Machine-learning estimates, not calculations

C substituting for Ga next to K on the Ga site in zinc-blende GaAs was studied in ML-estimated HSE06, where its charge-conserving binding energy for C_Ga(+1) + K_Ga(-2) → C_Ga–K_Ga(-1) equals 1.3 eV.
K on Zr's site next to Sn on Zr's site in zircon-type ZrSiO4 was studied in ML-HSE06, where its equilibrium binding energy at the valence band's top equals 0.06 eV.
As substituting for Si in the first coordination shell of the Sn-on-Si substitution in β-Si3N4 was studied in surrogate HSE06, where its binding energy with pair and constituents neutral equals 0.14 eV.
Substitutional Re on the La site and the Co interstitial side by side in hexagonal La2O3 was studied in ML-estimated HSE06, where its binding energy of the complex formed via Re_La(-2) + Co_i(-1) → Re_La–Co_i(-3) equals 1.33 eV.
Within ML-predicted HSE06, Re on the Ti sublattice and the H interstitial on neighbouring sites in anatase TiO2 (I41/amd) is found to have a neutral complex dissociation energy of 0.03 eV.
A defect pair of a vanadium interstitial and Ga incorporated on the N sublattice in h-boron nitride (P63/mmc) was studied in ML-HSE, where its E_b (Ga_N[0] + vanadium_i[+] -> (Ga_N-vanadium_i)[+], positive means attraction) equals 3.12 eV.
Within ML-predicted HSE06, a complex of a vacancy on the Zn sublattice and a single Fe atom replacing Zn at nearest-neighbour separation in InGaZnO4 (P2/m) (an ordered alloy) is found to have a binding energy (attraction positive) for Fe_Zn(0) + v_Zn(-2) → Fe_Zn–v_Zn(-2) of 0.15 eV.
Within estimated HSE06, the nearest-neighbour configuration of the Na interstitial and the Mg_Hf substitutional defect in HfZrO4 (Pc) (an ordered alloy) is found to have a binding energy (positive if they attract) (Mg_Hf(-2) + Na_i(+1) → Mg_Hf–Na_i(-1)) of 0.97 eV.
The nearest-neighbour pair of Al occupying one Si site and the Si vacancy in diamond cubic Si (Fd-3m) was studied in ML-HSE06, where its binding energy when E_F lies at the valence band's top equals 1.73 eV.
Within ML-predicted HSE06, the N monovacancy and substitutional In on the Ga site on neighbouring sites in wurtzite GaN is found to have a complex binding energy, In_Ga(0) + v_N(0) → In_Ga–v_N(0) of 0.75 eV.
Within surrogate HSE06, a complex of one P atom in place of a host O atom and the Zr-on-Hf substitution at nearest-neighbour separation in baddeleyite-type HfO2 is found to have a binding energy of the pair in charge state +1 of 0.08 eV.
K occupying one Al site in the first coordination shell of one Ta atom in place of a host Al atom in α-Al2O3 was studied in surrogate HSE06, where its charge-conserving binding energy for K_Al(-2) + Ta_Al(+2) → K_Al–Ta_Al(0) equals 2.16 eV.
Substitutional S on the O sublattice paired with Ti on the Zr site in monoclinic ZrO2 (P21/c) was studied in ML-predicted HSE06, where its neutral binding energy equals 0.64 eV.
A complex of Bi on the Ge site and a Na atom at an interstitial site in diamond-cubic Ge (Fd-3m) was studied in surrogate HSE06, where its binding energy at E_F = mid-gap equals -0.26 eV.
Within estimated HSE06, interstitial F adjacent to the Sr_Ga substitutional defect in zinc-blende GaP is found to have a complex binding energy for total charge -2 of 0.22 eV.
Mg at a site normally held by Al directly beside a single Se atom replacing N in wurtzite AlN was studied in ML-HSE06, where its binding energy of the pair in charge state 0 equals 0.78 eV.
Within ML-estimated HSE06, the nearest-neighbour pair of a single C atom replacing O and a single Si vacancy in α-quartz SiO2 is found to have a binding energy for all-neutral constituents of 6.77 eV.
A single Fe atom replacing Al as a nearest neighbour of the Na-on-Al substitution in zinc-blende AlAs was studied in ML-estimated HSE06, where its binding energy (positive if they attract) (Fe_Al(0) + Na_Al(-2) → Fe_Al–Na_Al(-2)) equals 0.13 eV.
Re at a site normally held by Ga next to substitutional Ti on the Ga site in zinc-blende GaSb (F-43m) was studied in ML-estimated HSE06, where its neutral binding energy equals 0.37 eV.
A vacancy left by a missing Si atom immediately neighbouring a single Ni interstitial in 4H-SiC (P63mc) was studied in ML-predicted HSE06, where its binding energy associated with v_Si(-3) + Ni_i(0) → v_Si–Ni_i(-3) equals 2.78 eV.
Re at a site normally held by Mo paired with one Ca atom in place of a host Mo atom at nearest-neighbour distance in bulk 2H-MoS2 was studied in ML-estimated HSE06, where its stabilization energy of the pair in Ca_Mo(-2) + Re_Mo(+1) → Ca_Mo–Re_Mo(-1) equals 0.98 eV.
Within ML-estimated HSE06, the Hf_In-Cr_i complex in bixbyite In2O3 is found to have a binding energy in the neutral charge state of 0.11 eV.
Within ML-predicted HSE06, substitutional carbon on the oxygen sublattice paired with a chromium interstitial in rutile SnO2 (P42/mnm) is found to have a fixed-charge binding energy for C_O(+2) + Cr_i(+3) → C_O–Cr_i(+5) of -1.01 eV.
Within ML-estimated HSE06, the nearest-neighbour pair of a single K interstitial and the F interstitial in tungstenite (WS2) (P63/mmc) is found to have an association energy for F_i(-1) + K_i(+1) → F_i–K_i(0) of 0.64 eV.
The La_Zn-Cl_i pair in wurtzite ZnO was studied in surrogate HSE06, where its binding energy at E_F = the valence band's top equals -0.37 eV.
The F_C substitutional defect immediately neighbouring the Si_C substitutional defect in diamond (C) was studied in estimated HSE06, where its binding energy at E_F = mid-gap equals 2.47 eV.
Within ML-estimated HSE06, a complex of P substituting for S and an interstitial Co atom at nearest-neighbour separation in zinc-blende ZnS is found to have a binding energy for P_S(0) + Co_i(+1) → P_S–Co_i(+1) of 1.16 eV.
Within surrogate HSE06, the nearest-neighbour pair of a single Ce vacancy and interstitial Cl in ceria (CeO2) (Fm-3m) is found to have a binding energy of the neutral pair of 3.63 eV.
A nearest-neighbor pair of Mg replacing a Si atom and a C_O substitution in HfSiO4 (I41/amd) was studied in surrogate HSE06, where its binding energy in the neutral charge state equals 5.47 eV.
A gallium atom occupying a phosphorus site next to an oxygen atom occupying a phosphorus site in zinc-blende InP (F-43m) was studied in ML-predicted HSE06, where its binding energy when E_F lies at the conduction band's bottom equals 0.65 eV.
The Sn_Ge substitutional defect paired with Y on the Ge sublattice at nearest-neighbour distance in α-quartz GeO2 (P3121) was studied in estimated HSE06, where its binding energy of the pair in charge state 0 equals 0.2 eV.
Within surrogate HSE06, a nearest-neighbor pair of a Fe interstitial and a Ge atom occupying a Mg site in MgO (Fm-3m) is found to have a E_B (neutral) of 0.86 eV.